Estimated by a model fitted to DFT

Pm-3m ZrRu(111) on P63/mmc Ti3SiC2(0001); ML-r2SCAN+rVV10; work of separation 4.78 J/m²
ZrMo2(110)/Nb3Te(110); ML-r2SCAN+rVV10; work of separation 6.37 J/m²